| compound | symmetry | system | method | remark | result |
|---|---|---|---|---|---|
| Mg5Ag2Sb4 | #111 | - | ML-HSE06 | - | estimated E_gap 0.6 eV |
| BiMgRu2O6 | #146 | - | ML-r²SCAN+U | - | bulk modulus B0 170 GPa |
| V3W2O12(221) surface | #60 | - | ML-r²SCAN | - | surface formation energy 0.6 J/m^2 |
| amorphous Zn38Al34B28 oxide | - | - | ML-r²SCAN | a learned potential made the glass | dielectric constant κ (static) 8 |
| BaY2Nb2Al23Ga5 | #12 | - | ML-r²SCAN | - | unscreened plasma frequency 3.6 eV |
| SrCaPF | #129 | - | ML-r²SCAN | - | high-frequency dielectric constant 5.1 |
| BaAl16Fe7Ge8 | C2 | - | ML-r²SCAN | - | shear modulus μ 71 GPa |
| melt-quenched amorphous SiO2-P2O5 (molar ratio 94.7:5.3) | - | - | ML-r²SCAN+rVV10 | a learned potential made the glass | elastic modulus 65 GPa |
| RbCd4Ag3(102) surface | #123 | - | ML-r²SCAN | - | surface formation energy 0.5 J/m^2 |
| MgAs4 | P41212 | Zr on As's site, in the growth that favours it most | ML-r²SCAN with HSE06 band edges | further charges may be stable | formation energy with the Fermi level at midgap 2.7 eV |
| ordered In0.5Ga0.4Al0.1 | #59 | - | ML-r²SCAN | - | unscreened plasma frequency 7.7 eV |
| MgAs2O6 | C2/c | (110) surface, from the bulk band edges | ML-r²SCAN | - | VBM depth below vacuum 8.3 eV |
| NiGa2WO8 | #65 | - | ML-HSE06 | - | high-frequency dielectric constant 6.3 |
| ordered Ga0.5In0.5As | #122 | As_Ga center | ML-DD-RSH-CAM | further charges may be stable | (+1/0) defect level above the top of the valence band 0.8 eV |
| MgZn4O5 | P3m1 | interstitial H | ML-r²SCAN with HSE06 band edges | further charges may be stable | (+1/0) defect level above the top of the valence band 2.7 eV |
| Ho2InSe | P4/nmm | neutral Ho vacancy, Ho-rich | ML-r²SCAN | - | ΔEf 2.0 eV |
| Y2In3SbSe7(10-13) surface | #187 | - | ML-r²SCAN | - | surface formation energy 0.3 J/m^2 |
| Na(110) bonded to Sn-ended orthorhombic perovskite-type CaSnO3(010) | - | - | ML-r²SCAN+rVV10 | this method failed a lab check | W_sep 1.6 J/m^2 |
| Al2O3–La3Au interface | - | - | ML-r²SCAN | a learned potential made the glass | work of adhesion Wad for rigid separation 3.1 J/m^2 |
| La2Al2GeS8 | Cmc21 | at 300 K | ML-r²SCAN | - | lattice thermal conductivity without isotope scattering 1.8 W/(m K) |
| Mg5TiMo2O13 | C2/c | - | ML-HSE06 | - | high-frequency dielectric constant 4.0 |
| LiMn6O12(10-1) surface | #10 | - | ML-r²SCAN | - | VBM depth below vacuum 6.2 eV |
| Na2MgTe2 | Ibam | - | ML-r²SCAN | - | ion-clamped dielectric constant (r²SCAN) 4.6 |
| Im-3m Ta(100) on P213 FeSi(100) | - | - | ML-r²SCAN+rVV10 with HSE06 band edges | this method failed a lab check | Schottky barrier to the conduction band 0.8 eV |
| bilayer NbNi2Te2 | - | - | ML-r²SCAN+rVV10 | this method failed a lab check | work of separation W_sep 0.38 J/m^2 |
| CaRu2Zn2C | #123 | - | ML-r²SCAN | - | E_form -0.2 eV/atom |
| melt-quenched amorphous Si0.51Al0.25Y0.24O1.19N0.38 | - | - | ML-r²SCAN | a learned potential made the glass | estimated gap with tail states 3.7 eV |
| ML WSSe (Se side down) on a Zn(0001) electrode | - | - | ML-r²SCAN+rVV10 | - | work of adhesion W_adh for rigid separation 0.4 J/m^2 |
| Fe4BP(210) surface | #118 | - | ML-r²SCAN | - | surface formation energy 1.9 J/m^2 |
| melt-quenched amorphous Se61As13Ge13Si8Te5 | - | - | an ML model of a learned potential | - | ρ_mass 3.9 g cm⁻³ |
| Sr5Ag6PBr13 | P21/c | - | ML-HSE06 | - | estimated E_gap 2.2 eV |
| Ti(0001) bonded to γ-LiAlO2-type LiAlO2(100) | - | - | ML-r²SCAN+rVV10 with HSE06 band edges | - | Schottky barrier to the conduction band 1.7 eV |